{"formula": "Bi2Se3(0001) (R-3m) on Te2O5(100) (P21)", "xc": "ML-r²SCAN+rVV10 with HSE06 band edges", "barrier height for holes going from Bi2Se3 to Te2O5 [eV]": 2.64}
{"formula": "a-Ge0.29As0.25Ga0.24Se0.22", "xc": "ML-r²SCAN", "remark": "a learned potential made the glass", "static dielectric constant ε0": 17.8}
{"formula": "CaBe5P4", "sg": "No. 10", "case": "(11-1)-oriented surface, from the bulk band edges", "xc": "ML-r²SCAN", "ionization potential (IP) [eV]": 4.12}
{"formula": "Ni2Au2Te", "sg": "No. 15", "xc": "ML-r²SCAN", "plasma frequency [eV]": 3.31}